# Predictions of a model fitted to DFT for real and hypothetical materials (not calculations)

* CaNbCo9Ge2 (Cm), (001) surface: ML-RPBE ΔE_N (RPBE) -0.37 eV
* Sc6ReSb2 (P-62m), (11-21) surface: ML-RPBE ΔE_H (RPBE) -1.06 eV
* Cr4AlB5 (Cmcm), (100) surface: ML-DFT-r2SCAN CH3 adsorption energy (r2SCAN) -0.28 eV
* Ni19FeO20 (C2/c), (310) surface: an ML model of the study of adsorption in HSE06 (starting from r2SCAN's structures) Ead of S using HSE06 -0.36 eV
* Li3CuS8 (Pc), (110) surface: ML-DFT-r2SCAN ΔE_O* (r2SCAN) 1.22 eV
* ScNi2Cd (Fm-3m), (110) surface: an ML model of the study of adsorption in HSE06 (starting from r2SCAN's structures) CO adsorption energy (HSE06) -2.09 eV
* YP (yttrium phosphide) (Fm-3m), (100) surface: ML-RPBE ΔE_O (RPBE) 0.28 eV
* Sm2OSe2 (P21/c), (001) surface: ML-RPBE ΔE_O (RPBE) 1.34 eV